Surrogate-model predictions

Calculations on the Ag_Nb defect in orthorhombic Ag3 Nb1 Se2 Te2 (Cmm2) (at the allowed chemical potentials that minimize its formation energy) with ML-r²SCAN+rVV10 with HSE06 band edges (remark: further charges may be stable) yield a formation energy (EF = Eg/2) of 1.80 eV.
Calculations on tetragonal Al3 F2 Li3 Sb2 Te2 (P-4m2) with ML-r²SCAN+rVV10 yield an enthalpy of formation of -1.37 eV per atom.
With ML-r²SCAN, we obtain for tetragonal Al2 Be1 O7 Y2 (100) (P-42_1m) an ionization potential of 5.90 eV.
Calculations on orthorhombic F20 Nb1 Sb1 Ta1 V1 (P2_12_12_1) with ML-r²SCAN and r²SCAN+rVV10 yield an ε∞ of 2.28.
Calculations on amorphous Ga2O3-ZrO2-B2O3 (18.2 mol% ZrO2 and 7.3 mol% B2O3, balance Ga2O3) with ML-r²SCAN+rVV10 (remark: a learned potential made the glass) yield a Young modulus of 113 GPa.
With ML-r²SCAN, we obtain for monoclinic N8 Na2 Ti5 (100) (P2/c) a specific surface energy of 0.73 J/m^2.
With ML-r²SCAN, we obtain for the Ir–Mo exchange defect in D019 MoIr3 (charge: 0) a site-exchange energy for two neighboring atoms of 1.61 eV.
With ML-r²SCAN, we obtain for amorphous Co78Nb14Cr8 oxide (remark: a learned potential made the glass) a static relative permittivity of 15.5.
Calculations on amorphous SiO2/HfO2 with an oxide layer of 50% Ga and 50% Tc with ML-r²SCAN (remark: a learned potential made the glass; this method failed a lab check; the HfO2 is largely crystalline) yield a Vth change of -0.064 V.
With ML-r²SCAN, we obtain for orthorhombic S1 Y2 (Imma) a plasma frequency of 2.34 eV.
With ML-r²SCAN with HSE06 band edges, we obtain for AuPb2 on AlN(0001) (remark: this method failed a lab check) an n-SBH of 2.11 eV.
Calculations on YSnSi (Cmcm) with ML-r²SCAN yield a modulus of rigidity (G) of 47.7 GPa.